- a-Fe2O3/Ge7Sn: ML-r²SCAN with hybrid band edges (remark: a learned potential made the glass; this method failed a lab check) electron injection barrier 1.78 eV
- MgCoO2 (10-14) surface (#166): an ML model of the study of adsorption in HSE06 (starting from r²SCAN's structures) energy of oxygen adsorption with the Heyd–Scuseria–Ernzerhof (HSE06) functional 2.77 eV
- Rh4GeSe8 (#216): ML-r2SCAN meta-GGA Drude plasma energy ħΩ_p 0.88 eV
- lithium aluminate (LiAlO2) (#9), (010) surface: ML-r2SCAN meta-GGA surface energy per unit area 1.61 J m⁻²
- Pmc21 ScAlN2(010) [wurtzite (10-10)] on Fm-3m PbS(100): ML-r²SCAN+rVV10 with HSE06 band edges valence band offset (film relative to the substrate) -1.33 eV
- Al4Ta9Nb3S24 (#189), temperature: 300: ML-r2SCAN meta-GGA κ_L (avg., isotopically pure, 300 K, r2SCAN-BTE) 18.5 W/mK
- La3Pt on a-SiO2: ML-r2SCAN meta-GGA (remark: a learned potential made the glass) unrelaxed W_ad 2.75 J m⁻²
- ThRh2H6 (0001) surface (#191): ML-r2SCAN meta-GGA electron work function 2.85 eV
- MgGa3GeN5 (#36), Zn_Ge defect: an ML model of the study of a defect (r²SCAN, against HSE06's band edges, with one trapped carrier's self-interaction removed) (remark: further charges may be stable) energy of formation of the defect with the Fermi energy at the gap centre, in the growth limit that favours it 2.74 eV
- FeIrCuZn (#119): ML-r2SCAN meta-GGA shear modulus 63 GPa
- Ca6Pb6O17(OH)2 (#2): ML-r2SCAN meta-GGA bulk modulus 88 GPa
- In0.3125Ga0.6875As0.25Sb0.75/In0.875Al0.125P on InP(001): ML-HSE06+SOC (remark: this method failed a lab check) conduction band offset (second layer relative to the first layer) -0.02 eV
- R3c BiAlO3(11-20) on Pnma SrH2(011): ML-r²SCAN+rVV10 with HSE06 band edges valence band offset (film relative to the substrate) -0.70 eV
- bilayer NbBr2Se3: ML-r²SCAN+rVV10 (remark: this method failed a lab check) work of adhesion 0.245 J m⁻²
- a-Al0.9Ga0.1O1.5/4H-SiC: ML-r²SCAN with hybrid band edges (remark: a learned potential made the glass; this method failed a lab check) electron injection barrier 0.64 eV
- Pd8FeAs2 (#71): ML-r²SCAN+rVV10 bulk modulus 173 GPa
- melt-quenched amorphous BaTeSe (atomic ratio Ba:Te:Se = 19:78:3): ML-r²SCAN+rVV10 (remark: a learned potential made the glass) mass density (ρ) 5.56 g/cc
- 1L-ZrS3 supported on Mo(110): ML-r²SCAN+rVV10 with HSE06 band edges (remark: this method failed a lab check) n-type Schottky barrier height -0.04 eV
- Mn2ZrO4 (001) surface (#61): ML-r2SCAN meta-GGA surface energy per unit area 1.05 J m⁻²
- MoN(10-10) (P6_3mc)/Ag2ZnSiO4(010) (Pc): ML-r²SCAN+rVV10 with HSE06 band edges (remark: this method failed a lab check) n-type Schottky barrier height 0.09 eV
- β-titanium, dilute Si impurity: ML-r2SCAN meta-GGA enthalpy of dissolution of the solute from its elemental form -1.43 eV
- Mg2PdGa (#160), paired Ga-on-Pd and Pd-on-Ga antisites, charge: 0: ML-r²SCAN+rVV10 E_f (close antisite pair) 0.65 eV
- melt-quenched amorphous Si–Ta–Ti–O–N (22.3 at.% Si, 8.9 at.% Ta, 3.1 at.% Ti, 51.3 at.% O and 14.5 at.% N): an ML model of a learned potential mass density (ρ) 3.89 g/cc
- 1L-PtS2 supported on Ru(10-10): ML-r²SCAN+rVV10 work per unit area to rigidly separate the interface 3.37 J m⁻²